Machine-learning estimates, not calculations

ML-HSE06 run on α-Al2O3 (R-3c), Na_Al-Cr_i pair (remark: shallow levels aren't counted) finished: +1/0 ionization level above the VBM = 2.52 eV
estimated HSE06 run on wurtzite GaN (P63mc), Y_Ga-F_i pair (remark: shallow levels aren't counted) finished: ε(0/-1) measured down from the conduction band edge = 2.57 eV